Formula & Space group & System & Functional & Surface energy [J/m2] \\
\hline
Al1 Co4 La2 & P$\bar{6}$m2, no. 187 & (20$\bar{2}$1) facet & ML-DFT-r2SCAN & 1.22 \\